Estimates, from a fitted model

For each compound: ML-estimated lattice parameter c [Å]; ML-estimated heat of formation [eV/atom]; ML-estimated room-temperature thermal conductivity [W/(m K)]; ML-estimated θ_D [K]
P6/mmm Mg0.85Al0.15B2: 4.57 -0.22 96 1000
I4/m Rb1.66Fe2.75Ti5.25O16: 8.1 -2.75 2.88 500
P6_3/mmc Lu6.82PdCd6.18: 10.7 -0.42 20.2 200
P6_3/mmc CsZnP: 10.6 -0.54 2.69 250
P4/nmm Li0.75Cu0.7Mn0.58As0.97: 7.9 -0.41 3.47 270
P-31m Sn(AsO3)2: 5.4 -1.56 5.8 360
I4/mmm La3Ta2N5O2: 18.8 -2.13 2.78 410
P4_2/mmc BaCdN: 8.9 -0.42 2.25 210
P-3m1 Pr2CN2O2: 9.4 -2.28 4.43 290
P6/mmm Sr0.9Ca0.1Pd5: 4.53 -0.33 35.7 290
P6_3/mmc CoBi2Pd: 6.5 -0.11 16.5 190
P42nm LiAuVF6: 9.8 -2.47 1.11 250
R3m K3Fe6ClO10: 9.7 -1.79 3.77 380
R-3c SmAu3Zn7: 11.4 -0.39 23.3 250
P4/ncc BaCoSi4O10: 14.8 -2.99 2.41 420
P4_2/nmc ErSi6Rh9Ru4: 6.6 -0.75 9.3 380
P4/nmm YAs2Rh2: 8.9 -0.96 15.3 310
P4/nmm InOI: 8.9 -1.30 2.70 180
P6_3/mcm KCs3(H2O): 11.4 -0.71 0.79 130
I4/mmm ZnNiSb: 6.1 -0.26 60 290
P6_3/mmc Ho0.2La0.8: 14.5 -0.05 10.1 150
R-3m RbTiSb2: 12.5 -0.52 2.05 170
P4/mbm Pr3Bi2: 6.2 -0.97 2.68 180
I4/mmm LaO4SrYb: 13.0 -3.60 2.33 380